| Compound | Symmetry | System | Theory | Remark | Result |
|---|---|---|---|---|---|
| Cu | Fm-3m | dilute Zn solute | ML-r²SCAN | - | dissolution energy from the elemental solute -0.26 eV |
| Al3Sc(111) on TaN-ended TaN(0001) (ε-TaN structure) | - | - | ML-r²SCAN+rVV10 | this method failed a lab check | ideal work of separation 2.71 J m-2 |
| 59P2O5–29.1ZrO2–12La2O3 glass (mol%) | - | - | ML-r²SCAN+rVV10 | a learned potential made the glass | mass density ρ_m 3.46 g/cm³ |
| AlBeO6SiV | Pna2_1 | - | ML-HSE | - | predicted band gap E_g 3.24 eV |
| La3Sn7 on top of AlN(0001) | - | - | ML-r²SCAN with HSE06 band edges | this method failed a lab check | n-SBH 2.31 eV |
| Nd3N2 | P-3m1 | (11-20) surface | ML-r²SCAN | - | E_vac − E_F 2.52 eV |
| Ag6Ba8Cd3Ge7Se12Te16 | C2/c | 300 K | ML-r²SCAN | - | lattice thermal conductivity without isotope scattering 0.33 W/m-K |
| C5Nb4Ta | I4/m | - | ML-r²SCAN | - | G 217 GPa |
| F3KRb2 | P-3m1 | - | ML-r²SCAN+rVV10 | - | G 15.7 GPa |
| amorphous Be0.9Ba0.1O0.86N0.1 on GaN | - | - | ML-r²SCAN with hybrid band edges | a learned potential made the glass; this method failed a lab check | conduction band offset (Be0.9Ba0.1O0.86N0.1 relative to GaN) 2.47 eV |
| Lu4Nb3O16Ta | I4_1/a | - | ML-r²SCAN+U | - | ΔE_f -3.52 eV atom⁻¹ |
| OsPTe | P2_1/c | - | ML-r²SCAN+rVV10 | - | predicted band gap E_g 0.83 eV |
| IrMgRh6 | Fm-3m | - | ML-r²SCAN | - | Drude plasma energy ħΩ_p 6.92 eV |
| CaLa2Si2 | P4/mbm | - | ML-r²SCAN | - | ħω_p (r²SCAN) 1.84 eV |
| two-layer VAsSe4 | - | - | ML-r²SCAN+rVV10 | this method failed a lab check | W_sep 0.311 J m-2 |
| Sc3AlGa2P6 | P63/mmc | (0001) surface | ML-RPBE | - | ΔE_O (RPBE) -0.02 eV |
| Os(0001)/La-ended La2SiO5(010) | - | - | ML-r²SCAN+rVV10 | this method failed a lab check | ideal work of separation 1.14 J m-2 |
| junction between MgSe and AlP0.75Sb0.25 on a (110) InP substrate | - | - | ML-HSE06 with spin–orbit coupling | this method failed a lab check | valence band offset (MgSe relative to AlP0.75Sb0.25) -1.86 eV |
| As6Ga6Mg4Na3Ni(110) | P4/nmm | - | ML-RPBE | - | ΔE_H (RPBE) -0.31 eV |
| Ge2SSe3 | Cm | - | ML-r²SCAN and r²SCAN+rVV10 | - | ε(0) 6.9 |
| Ti2Ga3 on Si(001), with segregated S | - | - | ML-r²SCAN with HSE06 band edges | this method failed a lab check | n-SBH 0.30 eV |
| Si0.91Al0.09O1.212N0.495 glass | - | - | ML-r²SCAN with HSE06's shift | a learned potential made the glass; this method failed a lab check | predicted optical band gap (Tauc) 5.63 eV |
| AgAs5Ca3W | P6_3/m | - | ML-r²SCAN | - | predicted band gap E_g 0.00 eV |
| AuIn8Nb2Rh11Si2 | P2_1/c | - | ML-r²SCAN | - | G 59 GPa |
| 58.2SiO2–24.8Al2O3–17Sc2O3 glass (mol%) | - | - | ML-r²SCAN | a learned potential made the glass | formation energy E_f -3.16 eV atom⁻¹ |
| Tl3F5 | Pnma | (112) surface, from the bulk band edges | ML-HSE | - | ionization potential (IP) 7.33 eV |
| TiPdGe on top of Si(111) | - | - | ML-r²SCAN with HSE06 band edges | this method failed a lab check | n-SBH 0.43 eV |
| Sr0.5Ca0.5TiO3/NaSbO3 on LaAlO3(001) | - | - | an ML model of a dielectric-dependent hybrid with spin–orbit coupling | this method failed a lab check | valence band offset (Sr0.5Ca0.5TiO3 relative to NaSbO3) 1.24 eV |
| CeK2MnO4 | P2/c | - | ML-r²SCAN+U | - | average electron effective mass 31 m_0 |
| Rb5Li2Ti3As3S5 | P63mc | - | ML-r²SCAN | - | B_0 29.0 GPa |
| BaO7Sn2Ti2 | I4/mmm | - | ML-r²SCAN | - | predicted band gap E_g 1.30 eV |
| Al2Ba2Bi4La | C2/m | - | ML-r²SCAN+rVV10 | - | Drude plasma energy ħΩ_p 2.67 eV |